Provenance: each value below was estimated by a machine-learned model emulating the named method, and none was calculated or measured. Some random noise has been added.

The table lists the surrogate r2SCAN solute segregation energy (energy with the dopant at its preferred interface site less that with it in the semiconductor) for one Hf atom in an interstitial position at the interface between Tl and Ge(110) (remark: an idealized interface) as -1.8 eV.
The surrogate HSE06 prediction for the defect binding energy (pair and separate parts all uncharged, positive means bound) of a single La atom replacing Al paired with vanadium at a site normally held by Al at nearest-neighbour distance in α-Al2O3 is 0.6 eV.
Applied to Ge substituting for Si at an interface site in the CoSi/Si(110) stack (remark: an idealized interface), surrogate r2SCAN gives the segregation energy per dopant atom as 0.1 eV.
With surrogate HSE06, the pairing energy (isolated neutral defects minus neutral pair, positive if bound) for the nearest-neighbour configuration of S occupying one O site and the S_i defect in quartz-type GeO2 is about 0.4 eV.
The table lists the surrogate r2SCAN relaxed interfacial work of separation for Rh(111) deposited over Mn at 2/3 monolayer coverage on YF3(010) (β-YF3 structure) (remark: not checked against measurements) as 0.8 J/m2.
Property: work of separation; system: Al(111) deposited over 0.56 ML of Al on TiSi2(010) (C49 structure) (remark: not checked against measurements); surrogate r2SCAN value: about 1.5 J/m2.
Surrogate HSE06 | the first-neighbour pair formed by an adsorbed Mo atom and an added vanadium atom on top of the layer in monolayer MoTe2 | pair dissociation energy (energy needed to split the neutral pair into isolated neutral defects) | 2.2 eV
Estimated pairing energy (isolated neutral defects minus neutral pair, positive if bound) for H occupying one Ge site next to a single Pt interstitial in SiGe, ordered as zinc blende (the real alloy is random) (surrogate HSE06): about 3.8 eV.
The surrogate HSE06 pair dissociation energy (energy needed to split the neutral pair into isolated neutral defects) for the nearest-neighbour pair of Pd at an interstitial site and one Ta atom in place of a host Si atom in SiGe (F-43m) is about 1.5 eV.
With surrogate HSE06, the pairwise binding energy for one O atom in place of a host Si atom with substitutional F on the Ge site as its nearest neighbour in SiGe, ordered as zinc blende (the real alloy is random) (remark: all defects neutral) is about 2.50 eV.
With exchange and correlation described by surrogate r2SCAN, the interface segregation energy for Nb3Sn on Si(001) with In occupying one Si site at the interface (remark: an idealized interface) is about -1.63 eV.
Using surrogate r2SCAN, we find that the relaxed work of separation (impurity left on the energetically preferred surface) for the Cr(110)/FeB-type TiB(101) stack with 0.33 ML of H between the layers (remark: not checked against measurements) is 3.4 J/m².
As for an extra S atom between lattice sites next to a single F interstitial in α-Al2O3 (remark: all defects neutral), the binding energy with surrogate HSE06 comes out at about 1.2 eV.
In the surrogate HSE06 description of substitutional Au on the Zr site as a nearest neighbour of interstitial Ti in monoclinic ZrO2, the binding energy (cost of moving the two defects far apart, all species neutral) is 6.30 eV.
Surrogate HSE06 puts the binding energy (cost of moving the two defects far apart, all species neutral) for the first-neighbour pair formed by the Nb-on-Ge substitution and H at a site normally held by Si in SiGe at about 2.58 eV.
Here the neutral-pair binding energy (positive when the pair is more stable than its separate neutral parts) for interstitial Ti in the first coordination shell of the Pt interstitial in Ge is given by surrogate HSE06 as about 1.0 eV.
In surrogate HSE06, the neutral-pair binding energy (positive when the pair is more stable than its separate neutral parts) associated with the nearest-neighbour pair of a single C atom replacing Zn and an extra Ta atom between lattice sites in zinc-blende ZnSe is 5.4 eV.
For the Cl-on-Si substitution adjacent to the Sc_i defect in silicon, we find the surrogate HSE06 pair binding energy (neutral charge states, negative if unbound) to be 2.18 eV.
